Estimated by a model fitted to DFT

zinc-blende GaAs (F-43m), Fe substituting for Ga next to La replacing a Ga atom / estimated HSE06 (remark: shallow levels aren't counted) / ε(+1/0) − E_V: 0 eV
3C-SiC, S(i) in charge state +1 / ML-HSE06 / long-range migration barrier: 1.91 eV
wurtzite BeO, Hf interstitial [+2] / surrogate r2SCAN / kinetic barrier to long-range diffusion: 2.06 eV
zinc blende boron nitride, P replacing N next to an interstitial vanadium atom / ML-HSE06 hybrid DFT / pair binding energy for neutral defects (energy released on pairing): 0.79 eV
cuprite Cu2O, Al_Cu-H_i pair / surrogate HSE06 (remark: shallow levels aren't counted) / transition level above valence band (+2/+1): 0.08 eV
rhombohedral LaAlO3, single Mn atom replacing Al with S at a site normally held by O as its nearest neighbour / ML-HSE06 (remark: shallow levels aren't counted) / +5/+3 thermodynamic level (from VBM): 0.9 eV
monoclinic HfO2, Ca on Hf's site next to interstitial Be / estimated HSE06 (remark: shallow levels aren't counted) / position of the 0/-2 level above the VBM: 4.9 eV
CuAu-I ordered InGaAs2, complex of S substituting for As and an extra, interstitial Co atom, an ordered alloy / ML-predicted HSE06 (remark: shallow levels aren't counted) / transition level above valence band (+2/0): 0.57 eV
tetragonal ZrO2, interstitial Fe with charge +3 / surrogate r2SCAN / diffusion barrier: 2.33 eV
α-quartz SiO2, P_O with a neighbouring V_O [+1] / ML-predicted r2SCAN / long-range migration barrier: 3.9 eV
Y2O3 (Ia-3), Pt atom at an interstitial site, q = +4, bixbyite / estimated r2SCAN / kinetic barrier to long-range diffusion: 1.95 eV
wurtzite GaN, complex of Ti at a Ga site and an extra, interstitial H atom / ML-HSE06 / binding energy in the neutral charge state: 1.69 eV
HfZrO4 (Pc), boron atom occupying a hafnium site next to a Mg_Zr substitution, an ordered alloy / ML-estimated HSE06 / association energy for B_Hf(0) + Mg_Zr(0) → B_Hf–Mg_Zr(0): 1.54 eV
Ge, Ti_i with charge +3, diamond-cubic / ML-predicted r2SCAN / migration barrier: 1.15 eV
α-Al2O3 (R-3c), complex of a single P atom replacing O and Hf on the Al sublattice at nearest-neighbour separation / ML-HSE06 / binding energy when E_F lies at mid-gap: 1.02 eV
bixbyite In2O3, sodium on the indium site next to a sulfur atom occupying an oxygen site / ML-predicted HSE06 / stabilization energy of the pair in Na_In(0) + S_O(+4) → Na_In–S_O(+4): 5.18 eV
silicon, nearest-neighbor pair of a Fe_i interstitial and N at a Si site / surrogate HSE06 (remark: shallow levels aren't counted) / 0/-1 thermodynamic level (from VBM): 1.1 eV
rock-salt MgO, complex of a Nb_Mg substitution and a K interstitial / surrogate HSE06 / binding energy (positive if they attract) (Nb_Mg(0) + K_i(+1) → Nb_Mg–K_i(+1)): 0.22 eV
2H-WSe2, Li-on-W substitution immediately neighbouring Mo at a site normally held by W / ML-HSE06 / binding energy with the Fermi level at mid-gap: 0.1 eV
zircon-type HfSiO4, As_O-Ba_Si complex / ML-HSE06 (remark: shallow levels aren't counted) / location of ε(+4/+3) above the valence band edge: 1.41 eV
zinc-blende GaP (F-43m), Mg replacing a Ga atom next to O in place of one P atom / ML-estimated HSE06 / fixed-charge binding energy (q = -2): 0.51 eV
crystalline InGaZnO4, with Ga and Zn ordered in rows, interstitial Li beside a Sr atom occupying a Ga site / surrogate HSE06 (remark: shallow levels aren't counted) / E(+1/0) − E_VBM: 0.42 eV
tetragonal SrTiO3, substitutional Fe on the Sr site adjacent to P at a site normally held by Ti / ML-predicted HSE06 / neutral binding energy: 0.47 eV
wurtzite ZnO, N occupying one O site and a single Cl interstitial side by side / estimated HSE06 / binding energy (positive if they attract) (between neutral defects): 2.27 eV